Approximate values from a learned model for known or invented materials (not first-principles results).

ML-HSE06+SOC run on In0.6875Ga0.3125As0.1875P0.8125/In0.125Ga0.875As, pseudomorphic on GaSb(001) (remark: this method failed a lab check) finished: hole barrier from the first layer into the second = -0.34 eV
ML-HSE06+SOC run on Al0.625Ga0.375N/In0.125Al0.875N on InAs(0001) (remark: this method failed a lab check) finished: hole barrier from the first layer into the second = 0.14 eV
ML-HSE06+SOC run on Zn0.375Cd0.625Se/In0.25Al0.75As0.75Sb0.25, pseudomorphic on InAs0.4375P0.5625(001) (remark: this method failed a lab check) finished: hole barrier from the first layer into the second = -0.84 eV
ML-HSE06+SOC run on In0.9375Al0.0625As0.875Sb0.125/AlSb on GaSb(001) (remark: this method failed a lab check) finished: hole barrier from the first layer into the second = -0.10 eV
ML-HSE06+SOC run on In0.25Ga0.75As0.0625Sb0.9375/In0.625Al0.375As0.5Sb0.5, pseudomorphic on GaSb(001) (remark: this method failed a lab check) finished: hole barrier from the first layer into the second = 0.43 eV
ML-HSE06+SOC run on AlAs/Si0.5Ge0.5, pseudomorphic on Si0.8125Ge0.1875(001) (remark: this method failed a lab check) finished: hole barrier from the first layer into the second = -0.66 eV
ML-HSE06+SOC run on GaAs0.8125P0.1875/AlSb, pseudomorphic on GaP(110) (remark: this method failed a lab check) finished: hole barrier from the first layer into the second = -0.82 eV
ML-HSE06+SOC run on AlSb/In0.8125Al0.1875P, pseudomorphic on InAs(110) (remark: this method failed a lab check) finished: hole barrier from the first layer into the second = 0.59 eV